Values estimated by a neural network for real and hypothetical materials (not first-principles results):

orthorhombic BaAu2P4(001) with a cubic Ni(110) overlayer by ML-r2SCAN+rVV10 with HSE06 band edges (remark: this method failed a lab check) → electron barrier 0.4 eV
rhombohedral Bi2Se3(0001) with an orthorhombic Nb2C(100) overlayer by ML-r2SCAN+rVV10 with HSE06 band edges (remark: this method failed a lab check) → electron barrier -0.6 eV
orthorhombic Cu3AsS4(010) with a cubic Ag(111) overlayer by ML-r2SCAN+rVV10 with HSE06 band edges (remark: this method failed a lab check) → electron barrier 0.3 eV
cubic NbFeSb(110) with a cubic Ir(111) overlayer by ML-r2SCAN+rVV10 with HSE06 band edges (remark: this method failed a lab check) → electron barrier 0.5 eV
hexagonal CdSe(11-20) with a cubic K(100) overlayer by ML-r2SCAN+rVV10 with HSE06 band edges (remark: this method failed a lab check) → electron barrier -0.4 eV
monoclinic HfO2(111) with a hexagonal Zr3Al3C5(0001) overlayer by ML-r2SCAN+rVV10 with HSE06 band edges (remark: this method failed a lab check) → electron barrier 1.1 eV
Fm-3m LaBi(100) on C2/c LiTa3O8(110) by ML-r2SCAN+rVV10 with HSE06 band edges (remark: this method failed a lab check) → electron barrier 0.3 eV
Pm-3m CoGa(110) on R-3m RbLuS2(10-14) by ML-r2SCAN+rVV10 with HSE06 band edges (remark: this method failed a lab check) → electron barrier 1.1 eV